Machine-learning estimates, not calculations

[ML-predicted HSE06] 2H-moly disulfide [P63/mmc, No. 194], substitutional arsenic on the sulfur site paired with cobalt at an interstitial site: E_bind (isolated defects minus complex) for neutral defects = 1.47 eV